According to ML-r2SCAN+rVV10 with HSE06 band edges, a MnO₂(110)/Tl₂PtCl₆(111) stack has a valence-band offset (MnO$_{2}$ minus Tl$_{2}$PtCl$_{6}$) of -0.63 eV. At the ML-r2SCAN+rVV10 with HSE06 band edges level, MoSe$_{2}$(0001)/Ba$_{2}$ZrS$_{4}$(101) shows a valence-band offset (MoSe$_{2}$ minus Ba$_{2}$ZrS$_{4}$) of 0.16 eV. At the ML-r2SCAN+rVV10 with HSE06 band edges level, Fm-3m NaI(110) on R-3m CdCl2(0001) shows a valence-band offset (NaI minus CdCl$_{2}$) of 2.79 eV. At the ML-r2SCAN+rVV10 with HSE06 band edges level, Te(10$\bar{1}$0)/BeTe(100), coincidence cell 2 shows a valence-band offset (Te minus BeTe) of 0.16 eV. According to ML-r2SCAN+rVV10 with HSE06 band edges, GdInO$_{3}$(10$\bar{1}$0)/CsF(100) (remark: 4f levels left out) has a valence-band offset (GdInO$_{3}$ minus CsF) of 2.43 eV. According to ML-r2SCAN+rVV10 with HSE06 band edges, HfSe$_{2}$(0001)/LiBr(100), coincidence cell 2 has a valence-band offset (HfSe$_{2}$ minus LiBr) of 1.22 eV. According to ML-r2SCAN+rVV10 with HSE06 band edges, R-3c Ga2O3(01-12) on Pnna BiNbO4(010) has a valence-band offset (Ga$_{2}$O$_{3}$ minus BiNbO$_{4}$) of -0.55 eV. According to ML-r2SCAN+rVV10 with HSE06 band edges, P42/mnm MgF2(110) on Fd-3m Ge(100) has a valence-band offset (MgF$_{2}$ minus Ge) of -6.77 eV. According to ML-r2SCAN+rVV10 with HSE06 band edges, AgAlTe$_{2}$(110)/BAs(110), coincidence cell 2 has a valence-band offset (AgAlTe$_{2}$ minus BAs) of -0.57 eV. According to ML-r2SCAN+rVV10 with HSE06 band edges, KZnF$_{3}$(100)/SrO(100) has a valence-band offset (KZnF$_{3}$ minus SrO) of -1.99 eV. At the ML-r2SCAN+rVV10 with HSE06 band edges level, ZnV$_{2}$O$_{6}$(001)/ZnSnP$_{2}$(110), coincidence cell 2 shows a valence-band offset (ZnV$_{2}$O$_{6}$ minus ZnSnP$_{2}$) of -2.21 eV. According to ML-r2SCAN+rVV10 with HSE06 band edges, GaAs(110)/Ag$_{2}$SO$_{4}$(011) has a valence-band offset (GaAs minus Ag$_{2}$SO$_{4}$) of 2.16 eV. According to ML-r2SCAN+rVV10 with HSE06 band edges, KCl(100)/ZnAl$_{2}$O$_{4}$(110) has a valence-band offset (KCl minus ZnAl$_{2}$O$_{4}$) of -0.31 eV. According to ML-r2SCAN+rVV10 with HSE06 band edges, Ba$_{2}$MgWO$_{6}$(111)/SrGd$_{2}$O$_{4}$(100), coincidence cell 2 (remark: 4f levels left out) has a valence-band offset (Ba$_{2}$MgWO$_{6}$ minus SrGd$_{2}$O$_{4}$) of -0.20 eV. At the ML-r2SCAN+rVV10 with HSE06 band edges level, Fdd2 Ag2O3(010) on P63mc GaN(10-10) shows a valence-band offset (Ag$_{2}$O$_{3}$ minus GaN) of -0.31 eV. According to ML-r2SCAN+rVV10 with HSE06 band edges, C2/c PrNbO4(22-1) on F-43m GaAs(111)B (remark: 4f levels left out) has a valence-band offset (PrNbO$_{4}$ minus GaAs) of -3.66 eV.